Predictions of a model fitted to DFT for materials that may not exist

| Compound | Symmetry | Functional | Hole effective mass in the ab plane [m_e] |
|---|---|---|---|
| Ni2LaSbO6 | R3 | ML-r2SCAN+U | 6.0 |
| CsNa₂Ca₂Cl₇ | #139 | ML-r2SCAN+rVV10 | 4.2 |
| Li₂NaPO₄ | #121 | ML-r2SCAN meta-GGA | 4.2 |
| TcGeWO6 | R3m | ML-r2SCAN meta-GGA | 3.4 |
| ZnPtTeO₆ | #163 | ML-r2SCAN meta-GGA | 4.8 |
| K₂Mo(PO₄)₂ | #147 | ML-r2SCAN meta-GGA | 5.6 |
| Er₂CCl₂ | #164 | ML-r2SCAN+rVV10 | 1.26 |
| rhombohedral gallium fluoride | - | ML-r2SCAN meta-GGA | 7.2 |
| Rb₃Na₃CaBr₈ | #166 | ML-r2SCAN+rVV10 | 3.5 |
| HfMo₂O₈ (hafnium molybdate) | #164 | ML-r2SCAN+rVV10 | 4.4 |
| Be2P2Te6 | R-3 | ML-r2SCAN+rVV10 | 0.44 |
| InSnZnCl₆ | #148 | ML-r2SCAN+U+rVV10 | 2.43 |
| RbLaZn2Cl8 | R-3 | ML-r2SCAN+rVV10 | 6.4 |
| GeAs₂ (germanium diarsenide) | #113 | ML-r2SCAN+rVV10 | 0.56 |
| HoHCl₂ | #194 | ML-r2SCAN+rVV10 | 2.00 |
| Si₂NbO₆ | #162 | ML-r2SCAN+U | 4.2 |
| CuSbF₄ | #109 | ML-r2SCAN meta-GGA | 9.1 |
| ordered Li₂Te₀.₈S₀.₂ | #166 | ML-r2SCAN meta-GGA | 0.63 |
| Fr₂RbMg₂CdCl₉ | #164 | ML-r2SCAN+rVV10 | 2.56 |
| KCs₂ScCl₆ | #148 | ML-r2SCAN+rVV10 | 6.3 |
| Cs₂RbW₃F₁₂ | #166 | ML-r2SCAN+U | 3.5 |
| Y₃SBr₇ | #156 | ML-r2SCAN+rVV10 | 5.4 |
| Fr₃Zn₂Br₇ | #139 | ML-r2SCAN+U+rVV10 | 1.17 |
| RbSn₂Ga₂F₁₁ | #139 | ML-r2SCAN+U | 2.17 |
| Tl3FeHg8Cl22 | I41/a | ML-r2SCAN+U+rVV10 | 5.4 |
| ZnMnCaF6 | P-31c | ML-r2SCAN+U | 15.9 |
| NaYTeSe | #160 | ML-r2SCAN+rVV10 | 0.45 |
| BaVSe₂O₈ | #164 | ML-r2SCAN+U | 7.1 |
| Rb₂TaSeBr₅ | #107 | ML-r2SCAN+rVV10 | 1.64 |
| FeSnH₄O₄ | #164 | ML-r2SCAN+U+rVV10 | 12.4 |
| Ba₂Ga₃Ti₃NbO₁₅ | #158 | ML-r2SCAN meta-GGA | 5.2 |
| TlSrAgF₆ | #149 | ML-r2SCAN meta-GGA | 17.0 |